Machine-learning estimates, not calculations

Formula  Symmetry  Case  Method  Result
CdTe  F-43m  interstitial Ru in the 0 charge state, zinc-blende  ML-r2SCAN  migration barrier 0.78 eV
ZnTe  -  H_i [-1], zinc-blende  ML-r2SCAN  rate-limiting migration barrier 0.87 eV
TiN  Fm-3m  Ru_N–V_N complex, rock-salt  surrogate r2SCAN  diffusion barrier 3.95 eV
Si3N4  -  Zn in interstitial configuration in the +1 charge state, β-phase  ML-r2SCAN  migration barrier 0.12 eV
Ga2O3  C2/m  He atom at an interstitial site, q = 0, β-phase  estimated r2SCAN  migration barrier 0.55 eV
TiO2  -  interstitial Mo atoms [+2], rutile  surrogate HSE06  energy barrier for diffusion (excluding formation) 1.69 eV
BN  P63/mmc  +3 state of interstitial La, hexagonal  ML-predicted HSE06  kinetic barrier to long-range diffusion 1.09 eV
GeO2  -  interstitially diffusing La with charge +3, rutile  ML-estimated r2SCAN  migration barrier 2.13 eV